Within ML-r2SCAN, ZnAl3SnN5 (I-4) is found to have a predicted hydrostatic deformation potential of the gap (dE_g/dlnV) of -5.3 eV. Pb3O3F2Cl2 (C2/m) was studied in ML-r2SCAN, where its predicted hydrostatic deformation potential of the gap (dE_g/dlnV) equals 1.0 eV. SrNiP4O12 (Cm) was studied in ML-r²SCAN+U, where its predicted hydrostatic deformation potential of the gap (dE_g/dlnV) equals -1.1 eV. Within ML-r²SCAN+rVV10, MnSmCsSe3 (Cmcm) (remark: 4f levels left out) is found to have a predicted hydrostatic deformation potential of the gap (dE_g/dlnV) of 1.3 eV.